Estimates from a network trained on simulations

crystal	symmetry	case	functional	result
Ni2PtSi3	Pn-3m	(1 1 1) face	an ML model of the study of adsorption in HSE06+D4 (starting from r2SCAN's structures)	ΔE_ads of H (HSE06-D4) -0.6 eV
ScCr4Ga13Pt6	Amm2	(1 1 1) face	ML-RPBE	ΔE_H (RPBE) -0.3 eV
Nb5Sb4	I4/m	(1 1 0) face	ML-RPBE	ΔE_O (RPBE) -0.5 eV
La3ZnAlO7	P63	(11-20) face	an ML model of the study of adsorption in HSE06+D4 (starting from r2SCAN's structures)	ΔE_ads of C (HSE06-D4) 4.6 eV
TiGe	Pnma	(1 1 0) face	ML-RPBE	ΔE_H (RPBE) 0.0 eV
Ni3P	P6322	(10-11) surface	ML-RPBE	ΔE_H (RPBE) -0.4 eV
ThNi2Ge2	I4/mmm	(1 0 3) face	ML-r2SCAN meta-GGA	r2SCAN-calculated hydrogen adsorption energy ΔE_H -0.1 eV
Ti3Se4	R-3	(10-11) face	ML-RPBE	ΔE_O (RPBE) -1.4 eV